compound & space group & functional & result \\
\hline
Ge$_2$H$_8$N$_2$O$_7$V$_2$Zn$_2$ & #4 & ML-r²SCAN+U+rVV10 & bulk modulus B 38 GPa \\
PdIn$_3$ & #136 & ML-r2SCAN & zero-point energy correction 18.2 meV per atom \\
PdMn(SO4)2 & R-3m & ML-r²SCAN+U shifted to the HSE06 gap & Abbe number 14.2 \\
LaCo3O6 & C2/m & ML-r²SCAN+U & phonon free energy at 200 K 71.6 meV per atom \\